Predictions of a model fitted to DFT:

[ML-r2SCAN+rVV10] Im-3m Mo(110) covered by Pm-3m Ba3SnO(100), fit 2 (remark: this method failed a lab check): work of separation W_sep = 1.98 J/m^2
[ML-r2SCAN+rVV10] Rb3SbTe4 in R-3m: E_f = -0.78 eV/atom